Machine-learning estimates, not calculations

{"compound": "monoclinic HfO2", "space_group": "P21/c", "system": "extra Cu atom between lattice sites adjacent to As on the O sublattice", "method": "surrogate HSE06", "remark": "shallow levels aren't counted", "position of the +7/+6 level above the VBM [eV]": 1.13}